Cs2CdBr4 (I4/mmm); ML-r²SCAN+rVV10 and r²SCAN; total integrated IR intensity 515 km/mol
NdAl3(LuO3)4 (R32); ML-DFT-r2SCAN; transverse wave speed cT 3.4 km/s
Cu5SeS4 (R-3m); ML-r²SCAN+rVV10; R at λ = 633 nm 39 %
TiCo2Al3 (P4/mmm); ML-DFT-r2SCAN; R at λ = 550 nm 49 %
TaIn4Ag3Ge2Te6 (P21/c), at a temperature of 300 K; ML-r²SCAN+rVV10; tunnelling contribution as a percentage of thermal conductivity 23
Sr2AcSbO6 (Pc); ML-DFT-r2SCAN; maximum e31,f 0.5 C/m²
FrCoAlI6 (Imma); ML-r²SCAN+U shifted to the HSE06 gap; real part of the refractive index for E ∥ c at 589 nm 2.1
MgAu4Ge (Amm2); ML-DFT-r2SCAN; DOS(EF) (with SOC) 0.30 per eV per atom
La3Co6Sn5 (Immm); ML-DFT-r2SCAN; visible light transmission (VLT) through a 10 nm film 28 %
Rh(001) on Sn-ended CaSnO3(010) (orthorhombic perovskite structure); ML-r²SCAN+rVV10 (remark: this method failed a lab check); equilibrium wetting angle θeq 105 °
Ba3YFeO6 (R-3c); ML-r²SCAN+U shifted to the HSE06 gap; zero-frequency electronic refractive index 2.0
LaYGeF2 (P3m1); ML-DFT-HSE06; predicted smallest direct gap 1.0 eV